Estimated by a model fitted to DFT

Calculations on B occupying one Hf site and Mg at a site normally held by Hf side by side in HfO2 [Pca21] with surrogate HSE06 (remark: shallow levels aren't counted) yield a -1/-3 ionization level above the VBM of 1.86 eV.
Calculations on Ta replacing a C atom beside Bi on the C site in 3C-SiC with estimated HSE06 yield a binding energy for E_F pinned at the conduction band's bottom of 0.25 eV.